At the ML-RPBE level, the (10-14) Ti<sub>4</sub>CSi<sub>3</sub> surface (R-3m) shows an adsorption energy of CH3 by RPBE of 0.2 eV.
At the ML-DFT (r2SCAN) level, Cu<sub>2</sub>MnTi<sub>3</sub>S<sub>8</sub> (R-3m) shows a plasma frequency of 1.7 eV.
According to ML-r2SCAN+U, Ti<sub>6</sub>IrSiO<sub>16</sub> (C2) has a shear modulus of 95 GPa.
At the ML-hybrid DFT (HSE06) level, Ba<sub>2</sub>NAt (R-3m) shows a predicted band gap of 1.9 eV.
At the ML-r2SCAN+rVV10 level, the Li<sub>2</sub>O (111)/AgMg (110) interface (remark: this method failed a lab check) shows a work of separation of 0.4 J/m².
At the ML-r2SCAN+rVV10 with HSE06 band edges level, Fm-3m YN(100) on C2/m Ga2O3(100) shows a valence offset (film less substrate) of 3.1 eV.
At the ML-r2SCAN with HSE06 band edges level, a Pd<sub>2</sub>Ga/c-BN (001) stack (remark: this method failed a lab check) shows an electron barrier of 3.4 eV.
At the ML-r2SCAN+U level, Ca2ZrMoO6 (P-1) shows an electron effective mass of 1.1 m_e.